Source of all values: a machine-learned model estimating the named method's output, not calculations or measurements. Some random noise has been added.

At the ML-predicted DFT (r2SCAN) level, the work of adhesion (energy per area to part the interface into relaxed surfaces, leaving the impurity where the energy is lower) for the Pt (001)/KCl (110) (rock salt type) stack with carbon at 0.44 monolayer coverage between the layers (remark: not checked against measurements) is 0.2 J/m².
Within the ML-predicted DFT (r2SCAN) approximation, the bulk-to-interface segregation energy for the Sc3Si5/Si (100) heterointerface hosting substitutional tin (remark: an idealized interface) takes the value -0.6 eV.
Checked the ML-predicted hybrid DFT (HSE06) E_bind (> 0 is attractive) for neutral pair from neutral constituents for the In(W)-Ptᵢ associate in 2H-WSe₂ (P6₃/mmc, no. 194) and got 1.7 eV.
Result for the carbon interstitial at the interface of YSe on Si (100) (remark: an idealized interface), ML-predicted DFT (r2SCAN) level, interface segregation energy: about -2.0 eV.
For the interfacial work of separation (both surfaces relaxed, impurity retained by the one that binds it more strongly) of Ag (111)/Si2N2O (010) (sinoite type) with an amount of oxygen equivalent to 0.92 ML between film and substrate (remark: not checked against measurements), ML-predicted DFT (r2SCAN) yields 1.53 J/m².
With ML-predicted DFT (r2SCAN), the interfacial segregation energy for a single boron interstitial where PdIn meets Ge (100) (remark: an idealized interface) is -2.5 eV.
Result for LaAlO3 (10-10) (rhombohedral perovskite type) covered first with a sheet density of 1.1e15 magnesium atoms per cm² and then with Rh (111) (remark: this method failed a lab check: a work of adhesion's change between two substrates), ML-predicted r2SCAN+rVV10 level, separation energy per unit area (after relaxation, impurity kept on the side that minimizes the energy): 1.3 J/m².
Our ML-predicted r2SCAN+rVV10 estimate of the relaxed work of adhesion for Au (111) on BaSO4 (100) (baryte type) with 4.3 atoms of boron per square nanometre trapped beneath the film (remark: this method failed a lab check: a work of adhesion's change between two substrates) is about 0.66 J/m².
When the Sb (0001)/Ta-ended Ta2N (0001) (ε-Fe2N type) junction incorporating 11.0 atoms/nm² of sulfur (remark: not checked against measurements) is treated with ML-predicted DFT (r2SCAN), the relaxed work of separation (cost per unit area of detaching the film, with the impurity on the more favourable face) is 0.1 J/m².
ML-predicted DFT (r2SCAN) | the In_Si substitutional defect sitting between the W film and the Si (110) surface (remark: an idealized interface) | interfacial segregation energy (energy at the preferred interface site, taking the semiconductor interior as zero) | about -1.19 eV
In the ML-predicted hybrid DFT (HSE06) description of the C_Ge-Fe_Ge complex in germanium (Ge), the association energy (neutral defects, positive means attraction) is 1.4 eV.
The table lists the ML-predicted DFT (r2SCAN) best-site segregation energy for the aluminum interstitial at the HfGe2/Si (110) interface (remark: an idealized interface) as -2.32 eV.
For a system consisting of Ca_{Ge}-Au_{i} in Ge, the ML-predicted hybrid DFT (HSE06) binding energy (positive if they attract) (between neutral defects) is 2.81 eV.
Turning to WB (112) (α-MoB type) coated with NiAl (110), with 5.2 atoms/nm² of sulfur at the boundary (remark: not checked against measurements), the ML-predicted DFT (r2SCAN) relaxed film-substrate work of separation amounts to about 0.9 J/m².
For the B_Si–La_Si center in zinc-blende Si0.5Ge0.5 (an ordered alloy), we find the ML-predicted hybrid DFT (HSE06) E_bind for neutral pair from neutral constituents (positive = bound) to be 0.6 eV.
The short answer is that the ML-predicted hybrid DFT (HSE06) binding energy of the complex for neutral defects (isolated defects minus complex) for a Si monovacancy adjacent to substitutional Mg on the Si site in disilicon dinitride oxide (Cmc2₁, No. 36) is about 2.7 eV.
Based on ML-predicted DFT (r2SCAN), the interfacial work of separation (both surfaces relaxed, impurity retained by the one that binds it more strongly) for the Cu (001)/MgF2 (110) (rutile type) junction incorporating sulfur at 0.38 monolayer coverage (remark: not checked against measurements) is estimated at about 0.0 J/m².
